Calculated results with some random noise added

crystal & space group & system & theory & remark & result \\
\hline
ordered Hf$_{0.5}$Zr$_{0.5}$O$_2$ & Pc, no. 7 & lanthanum-tantalum pair ($\mathrm{La_{Hf}}$–$\mathrm{Ta_{Hf}}$), an ordered alloy & approximate HSE06 & the host may rearrange around La_Hf–Ta_Hf(+2) & charge-state transition level (2+/+) referenced to the VBM 0.61 eV \\
m-HfO$_2$ & - & vacancy-hydrogen pair ($\mathrm{V_{O}}$–$\mathrm{H_{i}}$) & approximate HSE06 & the atom fills the vacancy & charge-state transition level (3+/+) referenced to the VBM 1.73 eV \\
beta-Ga$_2$O$_3$ & - & aluminum-nitrogen pair ($\mathrm{Al_{Ga}}$–$\mathrm{N_{O}}$) & approximate HSE06 & - & binding energy E$_b$ (positive if bound) for $\mathrm{Al_{Ga}}$ (q = 0) + $\mathrm{N_{O}}$ (q = -1) -> ($\mathrm{Al_{Ga}}$-$\mathrm{N_{O}}$) (q = -1) -0.29 eV \\
corundum (Al$_2$O$_3$) & - & chlorine-fluorine pair ($\mathrm{Cl_{O}}$–$\mathrm{F_{O}}$) & approximate HSE06 & - & binding energy E$_b$ (positive if bound) for neutral pair from neutral constituents 1.64 eV \\
low quartz (SiO$_2$) & - & arsenic-nitrogen pair ($\mathrm{As_{Si}}$–$\mathrm{N_{O}}$) & approximate HSE06 & the host may rearrange around As_Si–N_O(-2) & binding energy E$_b$ (positive if bound) for $\mathrm{As_{Si}}$ (q = -1) + $\mathrm{N_{O}}$ (q = -1) -> ($\mathrm{As_{Si}}$-$\mathrm{N_{O}}$) (q = -2) -0.25 eV \\
SiC & P63mc & P migration by the vacancy mechanism, 4H, on Si's site, paired with a vacancy of Si, charge +1 & approximate r²SCAN & The program warned of excitonic_instability at the lowest form or on the highest hop, so an electronic state may not be the lowest; At the highest saddle the closed shell isn't the lowest electronic state; If the spin changes on the way, to 2 unpaired electrons, the barrier in r2SCAN could be as low as 5.53 eV; If the spin changes on the way, to 2 unpaired electrons, the barrier in HSE06 could be as low as 6.24 eV & 2D migration barrier in the (0 0 1) plane 5.65 eV \\
wurtzite AlN & P63mc & C on N's site next to C on N's site & approximate HSE06 & - & binding energy E$_b$ (positive if bound) for $\mathrm{C_{N}}$ (q = -1) + $\mathrm{C_{N}}$ (q = 0) -> ($\mathrm{C_{N}}$-$\mathrm{C_{N}}$) (q = -1) 0.31 eV \\
baddeleyite (ZrO$_2$) & - & calcium-lanthanum pair ($\mathrm{Ca_{Zr}}$–$\mathrm{La_{Zr}}$) & approximate HSE06 & the host may rearrange around Ca_Zr–La_Zr(0); the host may rearrange around Ca_Zr(0) & binding energy E$_b$ (positive if bound) for $\mathrm{Ca_{Zr}}$ (q = 0) + $\mathrm{La_{Zr}}$ (q = 0) -> ($\mathrm{Ca_{Zr}}$-$\mathrm{La_{Zr}}$) (q = 0) 0.86 eV \\
Si & - & sodium diffusing interstitially, singly positive & approximate HSE06 & - & E$_{mig}$ for 3D diffusion 0.95 eV \\
La2O3 & P-3m1 & N migration by the vacancy mechanism, hexagonal, on O's site, paired with a vacancy of O, charge +1 & approximate HSE06 & - & 2D migration barrier in the (0 0 1) plane 0.51 eV \\
α-quartz GeO2 & P3121 & S on O's site & approximate HSE06 & - & charge-state transition level (+/0) under the CBM 4.51 eV \\
bixbyite In$_2$O$_3$ & - & nitrogen-zinc pair ($\mathrm{N_{O}}$–$\mathrm{Zn_{In}}$) & approximate HSE06 & - & charge-state transition level (3+/2+) referenced to the VBM 1.04 eV \\